Estimates for ideal, clean interfaces

1. I4/mmm RbAgO(110) on Fdd2 Au2O3(010): estimated r2SCAN+rVV10 work of separation 1.65 J/m²
2. tetragonal CoSn2(110) grown on cubic NdTe(100): estimated r2SCAN+rVV10 work of separation 1.35 J/m²
3. P-3m1 MgAl2C2(0001) on F-43m InAs(111)A: estimated r2SCAN+rVV10 work of separation 0.67 J/m²
4. P42/mnm IrO2(101) on Fd-3m LaRu2(111): estimated r2SCAN+rVV10 work of separation 3.47 J/m²
5. cubic TmIn3(111) grown on cubic NaI(100): estimated r2SCAN+rVV10 (remark: this method failed a lab check: work of separation) work of separation 0.38 J/m²
6. cubic LaNi2(100) grown on cubic ScRh3(110): estimated r2SCAN+rVV10 work of separation 3.66 J/m²
7. cubic Au(100) grown on orthorhombic CaZrO3(010): estimated r2SCAN+rVV10 (remark: this method failed a lab check: work of separation) work of separation 1.02 J/m²
8. cubic Ca3PN(100) grown on orthorhombic InBr(010): estimated r2SCAN+rVV10 work of separation 1.02 J/m²
9. Pm-3m CuAu3(100) on Pm-3m NdHg(110): estimated r2SCAN+rVV10 work of separation 2.55 J/m²
10. hexagonal Nb2AlC(10-10) grown on tetragonal ZrH2(112): estimated r2SCAN+rVV10 work of separation 1.68 J/m²
11. trigonal Ge2Sb2Te5(0001) grown on tetragonal GdVO4(100): estimated r2SCAN+rVV10 work of separation 0.3 J/m²
12. Pnma ZrGe(010) on I4/mmm NbPd3(112): estimated r2SCAN+rVV10 work of separation 3.31 J/m²
13. rhombohedral Ca2AsI(0001) grown on orthorhombic Cu3PSe4(010): estimated r2SCAN+rVV10 work of separation 0.23 J/m²
14. trigonal CaMg2Sb2(10-11) grown on cubic Ar(100): estimated r2SCAN+rVV10 work of separation 0.14 J/m²
15. P-6m2 MoC(10-10) on R-3m LiCoO2(0001): estimated r2SCAN+rVV10 (remark: this method failed a lab check: work of separation) work of separation 1.08 J/m²
16. cubic Li(111) grown on tetragonal WSi2(001): estimated r2SCAN+rVV10 work of separation 2.31 J/m²